Machine-learning estimates, not calculations

hexagonal NbN(10$\bar{1}$0)/hexagonal Mg(0001) junction | ML-predicted r2SCAN+rVV10 | work of separation: 1.91 J/m2
Li(110)/anatase-structured TiO$_2$(101) | ML-predicted r2SCAN+rVV10 (remark: this method failed a lab check: a work of adhesion's change between two substrates) | work of separation: 2.12 J/m2